Formula	System	Functional	Remark	Result
α-Cr	dilute Ca impurity	ML-r2SCAN	-	heat of solution ΔH_sol from the pure element 3.7 eV
melt-quenched amorphous B57C43 (at.%, 2.167 g/cc)	-	ML-r2SCAN+rVV10	a learned potential made the glass	ΔE_form 0.4 eV per atom